Estimates, from a fitted model

compound | ML-estimated bandgap [electronvolts]
CrV<sub>2</sub>Re<sub>4</sub>Mn<sub>2</sub>O<sub>24</sub> = 2.09
Cu<sub>2</sub>P<sub>2</sub>PdSe<sub>6</sub> = 1.33
CaSiAs2 = 1.53
Ba3Sm1.8La1.2Cu6O14 = 1.49
AlCd<sub>3</sub>Ga<sub>4</sub>Te<sub>3</sub>As<sub>5</sub> = 1.30
KSnAsS<sub>4</sub> = 2.11
Ba<sub>2.9</sub>As<sub>0.1</sub>Gd<sub>2</sub>P<sub>4</sub>S<sub>16</sub> = 3.40
Sn<sub>0.17</sub>Te<sub>0.08</sub>Pb<sub>0.92</sub>Se<sub>0.83</sub> = 0.18
Bi2.85La0.15SbO7 = 2.88
LiSr0.06Cl0.94 = 8.27
RbIn0.7Al0.3I4O12 = 4.05
SbCl = 1.53
Mg<sub>5</sub>Ni<sub>4</sub>Rh<sub>6</sub>O<sub>18</sub> = 2.16
Zn2.2Cd0.8Sb2 = 0.34
CsMg0.33W1.67O6 (Fd-3m) = 3.54
SrScAgS<sub>3</sub> = 2.31
Sr<sub>7</sub>H<sub>12</sub>I<sub>2</sub> = 3.72
CdGeS<sub>3</sub> = 2.80
hexagonal Sr<sub>6</sub>CoN<sub>5</sub> (#193) = 0.71
FeBiS<sub>3</sub>O<sub>9</sub> = 2.61
Ba<sub>3</sub>Ta<sub>2</sub>ZnS<sub>9</sub> = 1.67
Cl<sub>4</sub>Fe<sub>2</sub>Lu = 2.54
Li<sub>0.7</sub>Ag<sub>0.3</sub>I = 4.25
Ba<sub>2.99</sub>In<sub>0.01</sub>Al<sub>2</sub>O<sub>6</sub> = 5.25
CuNi<sub>0.94</sub>Fe<sub>0.06</sub>C<sub>4</sub>As<sub>4</sub> = 1.78
Cd0.225Hg7.275As4Cl6 = 1.83
PrFe2BiO6 = 1.89
Zr<sub>0.95</sub>Ti<sub>0.05</sub>S<sub>2</sub> = 1.65
RbTaSe<sub>2</sub>O<sub>7</sub> = 4.50
rhombohedral PrV<sub>6</sub>O<sub>8</sub> (#148) = 0.20
Yb(SbSe<sub>2</sub>)<sub>2</sub> = 0.63
NaAl<sub>5</sub>Hg<sub>4</sub>Se<sub>12</sub> = 2.09